Surrogate-model predictions

silicon, nearest-neighbor pair of interstitial Cu and Co replacing a Si atom / ML-estimated HSE06 / binding energy (positive if they attract) (Co_Si(-1) + Cu_i(+1) → Co_Si–Cu_i(0)) 0.95 eV
monoclinic HfO2 (P21/c), nearest-neighbor pair of titanium substituting for hafnium and a boron atom occupying a hafnium site / estimated HSE06 / binding energy when E_F lies at the conduction band's bottom -0.5 eV
α-GaN, 1NN complex of F substituting for N with an extra Fe atom between lattice sites / ML-estimated HSE06 / binding energy of the neutral pair 0.89 eV
beta-Si3N4 (P63/m), Ba on Si's site next to a vacancy of N / ML-predicted HSE06 / energy lowering upon pairing, Ba_Si(+1) + v_N(+1) → Ba_Si–v_N(+2) 4.19 eV